formula & space group & theory & result \\
\hline
Ca5In2B4 & Cm & ML-r2SCAN meta-GGA & lowest plasmon energy 11.4 eV \\
Mg$_{4}$NiCu & P6$_{2}$22 & ML-r2SCAN meta-GGA & C12 44 GPa \\